crystal & space group & case & theory & remark & result \\
\hline
cubic TiTa$_3$N$_4$ & Pm$\bar{3}$m & - & ML-r2SCAN & without LO-TO splitting & highest zone-center phonon frequency 522 cm⁻¹ \\
(101) orthorhombic PbMg$_2$F$_6$ surface & Immm & - & ML-r2SCAN & - & surface energy 0.52 J/m² \\
Ca2CO4 & Pnma & - & ML-r2SCAN & - & shear modulus 41.6 GPa \\
P42/mnm MgF2(110) on P42/mmc PtS(112) & - & - & ML-r2SCAN+rVV10 with HSE06 band edges & - & valence offset (film less substrate) -5.52 eV \\
melt-quenched amorphous Ge$_{12}$As$_{14}$Sb$_3$Te$_{71}$ & - & - & ML-r2SCAN+rVV10 & a learned potential made the glass & density 5.47 g/cm³ \\
Ta(110)/Hf-ended HfB$_2$(0001) (aluminium diboride structure) interface & - & - & ML-r2SCAN+rVV10 & this method failed a lab check & work of separation 4.86 J/m² \\
orthorhombic AcScSe$_3$ & Pnma & - & ML-r2SCAN & - & mean linear thermal expansion at 300 K 11.6 ppm/K \\
amorphous Ta49Si43Mg8 oxide & - & - & ML-r2SCAN & a learned potential made the glass & formation energy -2.94 eV/atom \\
melt-quenched amorphous In$_{12}$Si$_{24}$Te$_{64}$ & - & - & ML-r2SCAN+rVV10 & a learned potential made the glass & Young's modulus 19.3 GPa \\
a-Co$_{65}$Fe$_{15}$Zr$_{14}$Ga$_6$ & - & - & ML-r2SCAN & a learned potential made the glass; the modulus is about 15% above a fully relaxed glass's & Young's modulus 137 GPa \\
Ba5Ga5Bi & P-6m2 & (11-20) surface & ML-r2SCAN & - & adsorption energy of F by r2SCAN -2.77 eV \\
melt-quenched amorphous Si$_{0.89}$Mg$_{0.11}$O$_{0.582}$N$_{0.872}$ & - & - & ML-r2SCAN+rVV10 & a learned potential made the glass & formation energy -1.75 eV/atom \\
monoclinic ordered Sc$_{0.5}$Al$_{0.5}$N & P2$_1$/c & - & ML-HSEsol & - & electronic permittivity 5.17 \\
monoclinic KLiMgTe$_2$ & P2/m & - & ML-r2SCAN & - & electronic permittivity 4.45 \\
BAs(110) contacted by IrSi(101) & - & - & ML-r2SCAN+rVV10 with HSE06 band edges & this method failed a lab check & electron barrier 1.45 eV \\
orthorhombic TlLa$_2$AgS$_4$ & Cmcm & - & ML-r2SCAN+rVV10 & - & hole mass 1.21 m_e \\
Ba4CaLa3F19 & P21 & - & ML-r2SCAN & - & hole mass 14.0 m_e \\
triclinic C$_{28}$H$_{24}$Cd$_2$N$_6$O$_{12}$ & P$\bar{1}$ & - & ML-r2SCAN+rVV10 & - & mean electron effective mass 11.3 electron masses \\
HfAgZn & P-6m2 & - & ML-r2SCAN & - & plasma frequency 5.20 eV \\
In0.375Ga0.625As0.8125Sb0.1875/GaAs0.625Sb0.375 on GaSb(001) & - & - & ML-HSE06+SOC & this method failed a lab check & hole barrier from the first layer into the second -0.15 eV \\
triclinic Ga$_2$Si$_4$O$_{11}$ & P$\bar{1}$ & - & ML-r2SCAN+rVV10 & - & static dielectric constant 5.34 \\
tetragonal Mo$_4$Ir & I4/m & - & ML-r2SCAN & - & bulk modulus 293 GPa \\
trigonal SrAlSb & P3m1 & evaluated at temperature T = 300 K & ML-r2SCAN+rVV10 & - & isotopically pure lattice thermal conductivity 6.6 W/(m K) \\
monoclinic Sc$_5$Te$_8$ & C2/m & - & ML-HSE06 & - & predicted band gap 0.00 eV \\